1. GaSe(0001) [P-6m2]/RhF3(0001) [R-3c]: ML-r2SCAN+rVV10 with HSE06 band edges hole barrier from GaSe into RhF3 0.91 eV
2. (1 0 0) WBi2O6 surface (P-1, No. 2): ML-r2SCAN specific surface energy 0.56 J/m2
3. β-Ga2O3(100) contacted by Ta2C: ML-r2SCAN specific interfacial energy -0.19 J/m2
4. Fr3Na3TeSe2 (C2/m, No. 12): ML-r2SCAN+rVV10 directionally averaged lattice thermal conductivity κ_l at 300 K for a monoisotopic composition (Peierls–Boltzmann equation, r2SCAN) 0.66 W/(m·K)
5. Y3Mg7Ru (P6_3/mmc, No. 194): ML-r2SCAN bulk modulus K 45.4 GPa
6. Be3ZnTe2O10 (P2_1, No. 4): ML-r2SCAN estimated band-gap energy 2.61 eV
7. NiGe2O5 (P-1), Ni migration by the vacancy mechanism, charge: 2, path: the easiest: ML-HSE06 on a learned potential's paths activation energy for migration 1.86 eV
8. TmGaFe19O23 (P21/c): ML-HSE06 ε_inf 5.06
9. (11-20) SrIrZnGa surface (R3m, No. 160): ML-r2SCAN specific surface energy 1.04 J/m2
10. BaSe(100) [Fm-3m] with a ZrSi2(001) [Cmcm] overlayer: ML-r2SCAN+rVV10 with HSE06 band edges (remark: this method failed a lab check) electron Schottky barrier 0.92 eV
11. (1 0 0) TaZn surface (Pm-3m, No. 221): ML-r2SCAN workfunction 4.17 eV
12. MgTiCo3O8 (R-3m): ML-r2SCAN+U effective mass of a hole (m*_h) 3.5 m₀
13. amorphous (Nb2O5)0.754(SiO2)0.246: ML-r2SCAN+rVV10 (remark: a learned potential made the glass) modulus of elasticity 62 GPa
14. CuInHfSeS2 (Cmcm, No. 63): ML-r2SCAN+rVV10 (remark: without LO-TO splitting) top zone-centre optical mode 314 cm⁻¹
15. GaAs(100) [F-43m]/Cu(100) [Fm-3m], lattice match 2: ML-r2SCAN+rVV10 (remark: this method failed a lab check) ideal work of separation (W_sep) 2.25 J/m2
16. cesium tellurate (Cs2TeO4) (I4/mmm, No. 139), migration of the oxygen interstitial, path: the easiest: ML-HSE06 on a learned potential's paths activation energy for migration 1.02 eV
17. nickel (Ni) (Fm-3m, No. 225), Rh at infinite dilution: ML-r2SCAN enthalpy of dissolution of the solute from its elemental form 0.18 eV
18. RuAl(110) on a CrB-type VB(101) substrate: ML-r2SCAN+rVV10 (remark: this method failed a lab check) separation work 4.45 J/m2
19. K3CdH5 (I4/mcm), (110) surface, from the bulk band edges: ML-r2SCAN IP 4.33 eV
20. calcium bromide iodide (CaIBr) (Pnma, No. 62): ML-r2SCAN+rVV10 effective mass of a hole (m*_h) 1.44 m₀
21. Ag3CuIn4S8 (P-4, No. 81): ML-r2SCAN+rVV10 G-modulus 16.2 GPa
22. GeSiSb2As2 (Pbam, No. 55): ML-HSE06 estimated band-gap energy 1.19 eV
23. Cs2CuF8 (P4_2/n, No. 86): ML-r2SCAN estimated band-gap energy 0.63 eV
24. GaN(0001) contacted by TaSi2: ML-r2SCAN specific interfacial energy 1.72 J/m2
25. amorphous As11Sb20Te69: ML-r2SCAN+rVV10 (remark: a learned potential made the glass) mass density ρ_m 5.77 g/cm³
26. monolayer BiOI/Ti(10-11) interface: ML-r2SCAN+rVV10 work of separation without relaxation 1.37 J/m2
27. MoTe2(001) [P2_1/m]/V3Au(111) [Pm-3n]: ML-r2SCAN+rVV10 (remark: this method failed a lab check) ideal work of separation (W_sep) 1.88 J/m2
28. monolayer HfS2/WSi2(110) interface: ML-r2SCAN+rVV10 with HSE06 band edges (remark: this method failed a lab check) electron Schottky barrier 0.30 eV
29. Os(0001) on a rhombohedral perovskite-type LaAlO3(10−10) substrate: ML-r2SCAN+rVV10 with HSE06 band edges electron Schottky barrier 2.25 eV
30. NH4KMnP2O7·3H2O (Cc, No. 9): ML-r2SCAN+U (remark: without LO-TO splitting) top zone-centre optical mode 3634 cm⁻¹
31. Cu3PSe2S2 (Pmn2_1, No. 31), hydrogen interstitial defect: an ML model of the study of a defect (r2SCAN, against HSE06's band edges) (remark: further charges may be stable) energy of formation of the defect with the Fermi energy at the gap centre, in the growth limit that favours it 1.74 eV
32. Ca(PF6)F (P-1, No. 2): ML-r2SCAN effective mass of a hole (m*_h) 10.7 m₀